Estimates, from a fitted model

# ML-estimated fundamental gap [eV]; ML-estimated Debye temperature [K]; ML-estimated modulus of compression [GPa]; ML-estimated thermal conductivity κ [W/(m K)]; ML-estimated atomic volume [Å³]
BiO8P2Pr = 4.41, 390, 92, 1.72, 13.19
BiBr0.53SeCl0.47 = 1.50, 140, 27.5, 0.69, 28.1
AsCoRbS4 = 1.63, 200, 20.0, 1.32, 24.8
Ho3CuSiS7 = 2.56, 310, 79, 1.03, 19.72
IrNaNb2S10 = 1.41, 240, 28.5, 1.81, 22.2
Al0.72B0.28N (space group P63mc) = 6.03, 1000, 226, 20.5, 9.32
CeErS2.94Te0.06 = 1.36, 280, 83, 1.10, 23.3
RbSmGe0.95Si0.05Se4 = 2.23, 170, 22.9, 0.79, 29.8
Br2O6Zn = 4.87, 240, 20.8, 1.67, 14.84
Lu3O7Ta = 4.40, 410, 155, 1.37, 12.75
Ag4Zn2Zr3O10 (space group C2/c) = 3.17, 320, 132, 1.72, 13.21
Bi0.8Dy0.2VO4 = 2.66, 320, 83, 1.45, 13.80
SrRh2O4 (space group Pnma) = 1.67, 440, 178, 4.89, 11.42
Al1.24In0.76O3 = 4.79, 630, 203, 8.9, 10.37
Ag0.85Cu0.15RhO2 = 1.69, 300, 161, 6.2, 12.44
Br6Pt4Se = 1.61, 130, 26.3, 1.88, 25.5
CsKP2Se8 = 2.29, 150, 13.4, 0.67, 30.8
Ba4In2Se2S4.5O0.5 = 2.64, 210, 42.6, 0.72, 27.8
Zn0.7S0.69Ga0.31P0.3 = 2.71, 360, 75, 6.6, 20.0
Cs2Co2.91Cu0.09O4 = 2.00, 230, 44.3, 2.01, 18.51
CsCuO3 (space group P21/c, no. 14) = 1.81, 190, 24.2, 2.09, 18.97
RbBi2Br7 = 2.69, 110, 13.7, 0.318, 35.0
BaHfSe3 = 1.36, 210, 62, 0.87, 27.6
NaP15 = 1.60, 320, 24.1, 4.21, 21.7